Estimates, from a fitted model

For each compound: ML-estimated formation enthalpy [eV/atom]; ML-estimated thermal conductivity k [W/(cm K)]; ML-estimated Debye characteristic temperature [kelvins]; ML-estimated coefficient of linear thermal expansion [10⁻⁶/K]
Ca-Mn compound CaMn2 (Fd-3m): 0.03 0.055 329 17.2
Cu-W compound Cu0.9W0.1 (Fm-3m): 0.13 0.338 305 13.9
Ce2Ho6O15Sc2: -3.94 0.0253 421 8.2
Mn-Ga-Zn compound MnGa2Zn: -0.16 0.190 361 16.6
Hf-Al-Zn compound HfAl0.5Zn2.5: -0.35 0.289 322 14.0
TiNiRu2O7: -1.74 0.0388 504 7.8
SmEuBr5: -2.28 0.0068 160 23.4
RbCdI3 (rubidium cadmium iodide): -1.13 0.00372 115 31.0
Ca2CuF6 (calcium copper fluoride): -3.45 0.0310 465 14.1
Cs4Re2Gd3F21 (cesium rhenium gadolinium fluoride): -3.36 0.0084 203 20.9
CsF3 (cesium trifluoride): -1.53 0.0074 144 39.4
Pd-Sr compound Pd4Sr: -0.38 0.407 265 12.6
SnCl4: -1.07 0.0125 135 28.6
Cs2LiLuF6: -3.63 0.0116 240 31.7
NdLaO3 (neodymium lanthanum oxide): -3.74 0.0218 381 10.7
Re4Br8O9: -1.05 0.0155 143 26.5